Task: estimate the ML-HSE06 on a learned potential's paths result for calcium vacancy (Va_Ca) diffusion in Sr₂CaLa₂WN₆ (#70) (ion charge: 2, path: the easiest).
Answer: migration energy barrier 2.48 eV

Task: estimate the ML-r²SCAN result for SrHf₇N₈ (#225).
Answer: bulk modulus B 252 GPa

Q: What does ML-r²SCAN give for a dilute Ag solute in Rh (Fm-3m)?
A: The solution energy E_sol (elemental solute reference) is 1.13 eV.

Task: estimate the ML-DD-RSH-CAM result for a vacant phosphorus site (Va_P) in Sr₈AlSiP₅ (#11) (remark: further charges may be stable).
Answer: (+1/0) donor level above the valence band 1.08 eV

Q: What does ML-r2SCAN+rVV10 give for KAlSe₂ (#140)?
A: The r2SCAN-BTE orientationally averaged lattice thermal conductivity at 300 K in the isotopically pure limit is 3.4 W/mK.

Task: estimate the ML-r2SCAN+U result for RaMo(PO₄)₂ (#2).
Answer: hole mass 7.8 m_0

Task: estimate the ML-r²SCAN result for Ca₈MgPdPt₆ (#160).
Answer: bulk modulus B 63 GPa

Task: estimate the ML-r²SCAN result for SrBi₄Se₅O₅ (#6).
Answer: high-frequency dielectric constant ε∞ 9.2